The numbers that follow are not calculations or measurements: all are machine-learned estimates of what the specified method would give. Some random noise has been added.

The short answer is that the estimated r2SCAN work of separation for the NiAl(110)/VSi-ended V3Si(001) (A15 structure) junction incorporating N impurities at 5.4e14 cm⁻² (remark: not checked against measurements) is 2.5 J/m2.
The estimated r2SCAN data give the relaxed film-substrate work of separation for a film of Ni(111) on spinel-type ZnAl2O4(001) with 1.1e15 atoms/cm² of O at the interface (remark: not checked against measurements) as about 0.76 J/m².
We consider anatase TiO2 with Re substituting for Ti sitting right next to Li at an interstitial site, for which the estimated HSE06 association energy (energy released on pairing, with all species neutral) is about 2.20 eV.
Density functional theory with estimated r2SCAN puts the best-site segregation energy for an interstitial Li atom at the buried interface of Rh2Ge (Co2Si type)-covered SiGe(001) (remark: an idealized interface) at -0.7 eV.
The trapping energy (energy released when the neutral cluster binds one more neutral interstitial) that estimated HSE06 assigns to interstitial Zr bound to the Sn4V complex in germanium is 1.5 eV.
With estimated r2SCAN, the relaxed work of adhesion for the Ni(001)/rutile-type TiO2(110) interface with 11.8 H atoms per square nanometre (remark: not checked against measurements) is 0.75 J/m2.
For the Ru_i defect at an interface site in the Ni2Ge/Si(110) stack (remark: an idealized interface), estimated r2SCAN gives the solute segregation energy (energy with the dopant at its preferred interface site less that with it in the semiconductor) as -2.2 eV.
As for an extra Sc atom between lattice sites at the interface between SrGe (relaxed from COD 2311053) and Si(110) (remark: an idealized interface), the interface segregation energy (referenced to the dopant inside the semiconductor, negative if the best interface site attracts it) with estimated r2SCAN comes out at about -1.5 eV.
Note that the estimated HSE06 neutral-pair binding energy for substitutional Cl on the Ge site and H at an interstitial site side by side in Ge is 2.1 eV.
This section concerns a single Zr interstitial immediately neighbouring a single Ag interstitial in ZnTe (F-43m), whose complex binding energy (sum of the two neutral formation energies minus that of the neutral pair) in estimated HSE06 is about 0.3 eV.
The estimated HSE06 functional places the binding energy for a single Pd atom replacing Cu in the first coordination shell of one Ta atom in an interstitial position in cuprite Cu2O (remark: all defects neutral) at 1.3 eV.
The estimated r2SCAN functional places the segregation energy (best interface site versus semiconductor bulk, negative values favour pile-up) for the Sb_Si substitutional defect at the WGe2/Si(110) interface (remark: an idealized interface) at -1.53 eV.
According to estimated HSE06, the neutral-pair binding energy (positive when the pair is more stable than its separate neutral parts) for the 1NN complex of Ca at a site normally held by Si with the P_O substitutional defect in zircon, ZrSiO4 equals 5.2 eV.
Estimated r2SCAN | an extra W atom between lattice sites sitting between the amorphous Ta0.7Ga0.3O2.2 film and the Si(001) surface (remark: an idealized interface; a learned potential made the glass) | best-site segregation energy | 0.2 eV
